{"formula": "CaScMg2", "sg": "Fm-3m", "xc": "ML-r2SCAN meta-GGA", "compression modulus [GPa]": 36.4}
{"formula": "TiHf2Ca3N6", "sg": "C2/m", "xc": "ML-r2SCAN meta-GGA", "static relative permittivity": 106}
{"formula": "P42/nmc ZrO2(100) on I4/mmm Ca4P2O(001)", "xc": "ML-r²SCAN+rVV10 with HSE06 band edges", "valence band offset of ZrO2 with respect to Ca4P2O [eV]": -3.45}
{"formula": "LiCl(001)/Pt3Sn(111) interface", "xc": "ML-r²SCAN+rVV10 with HSE06 band edges", "electron Schottky barrier [eV]": 4.60}
{"formula": "Ba0.5Pb0.5Zr0.5Ge0.5O3/SrZrO3 interface, coherently strained to (001)-oriented PbSnO3", "xc": "an ML model of a dielectric-dependent hybrid + spin-orbit coupling", "remark": "this method failed a lab check", "valence band offset of Ba0.5Pb0.5Zr0.5Ge0.5O3 with respect to SrZrO3 [eV]": 0.84}
{"formula": "Zr2CaSrO6", "sg": "P-1", "xc": "ML-DD-RSH-CAM with spin-orbit coupling", "estimated VBM–CBM gap [eV]": 7.14}
{"formula": "GaBO3(010)", "sg": "Pna21", "xc": "ML-RPBE", "O adsorption energy (RPBE) [eV]": 2.94}
{"formula": "CaCrPaO6", "sg": "P312", "case": "at 300 K", "xc": "ML-r²SCAN+U", "phonon thermal conductivity of the isotopically pure crystal [W m-1 K-1]": 2.95}
{"formula": "non-crystalline (Ta2O5)0.66(Y2O3)0.34", "xc": "ML-r2SCAN meta-GGA", "remark": "a learned potential made the glass", "ΔE_form [eV per atom]": -3.12}
{"formula": "InP(001)–LaIr2 interface", "xc": "ML-r²SCAN with HSE06 band edges", "remark": "this method failed a lab check", "electron Schottky barrier [eV]": 0.14}
{"formula": "ThLi2Te3", "sg": "C2/m", "case": "T/K = 300", "xc": "ML-r²SCAN+rVV10", "phonon thermal conductivity of the isotopically pure crystal [W m-1 K-1]": 0.90}
{"formula": "BaCdSe2", "sg": "Pnma", "case": "(101) surface, from the bulk band edges", "xc": "ML-r²SCAN+rVV10", "IP [eV]": 4.93}
{"formula": "Pt5Pd5BiGa3Y2", "sg": "P4/mmm", "xc": "ML-r2SCAN meta-GGA", "compression modulus [GPa]": 154}
{"formula": "VFeMnO5(010)", "sg": "Cmc21", "case": "from the bulk band edges", "xc": "ML-r²SCAN+U", "IP [eV]": 6.62}
{"formula": "MgSe(100)", "sg": "Pnma", "xc": "ML-r2SCAN meta-GGA", "γ_surf [J m⁻²]": 0.39}
{"formula": "GaSb(111)A covered by Ti3SiC2(0001), coincidence cell 3", "xc": "ML-r²SCAN+rVV10", "remark": "this method failed a lab check", "interface separation energy [J m⁻²]": 2.94}